Estimated by a model fitted to DFT

compound & space group & system & method & remark & result \\
\hline
4H-SiC & - & nearest-neighbor pair of oxygen replacing a carbon atom and fluorine on the carbon site & ML-HSE06 & shallow levels aren't counted & energy of the +1/0 transition above the valence band top 2.64 eV \\
monoclinic HfO2 & P21/c & Nb at a site normally held by Hf paired with the C interstitial at nearest-neighbour distance & ML-predicted HSE06 & shallow levels aren't counted & E(-2/-3) − E_VBM 5.04 eV \\
B1 MgO & - & Fe atom at an interstitial site beside substitutional Se on the O sublattice & ML-estimated HSE06 & shallow levels aren't counted & transition level above valence band (+2/+1) 2.94 eV \\
theta-Al2O3 & C2/m & Si-on-Al substitution next to the Nb_Al substitutional defect & estimated HSE06 & shallow levels aren't counted & E(-1/-2) − E_VBM 6.56 eV \\
β-Ga2O3 & C2/m & nearest-neighbour pair of the I-on-O substitution and an interstitial F atom & surrogate HSE06 & shallow levels aren't counted & thermodynamic charge transition level (+2/+1) from the valence band 1.25 eV \\
alpha-quartz SiO2 & P3221 & substitutional F on the O sublattice next to a Nb_Si substitution & ML-HSE06 & shallow levels aren't counted & location of ε(+1/0) above the valence band edge 4.1 eV \\
wurtzite AlN & P63mc & complex of As in place of one Al atom and the N vacancy & ML-estimated HSE06 & shallow levels aren't counted & +1/0 charge-state transition energy above the VBM 3.73 eV \\
c-Si & - & nearest-neighbor pair of a V_Si vacancy and Mg substituting for Si & surrogate HSE06 & shallow levels aren't counted & ε(-1/-2) − E_V 0.93 eV \\
monoclinic ZrO2 & - & nearest-neighbor pair of a F interstitial and a vacant Zr site & surrogate HSE06 & shallow levels aren't counted & -1/-3 charge-state transition energy above the VBM 2.12 eV \\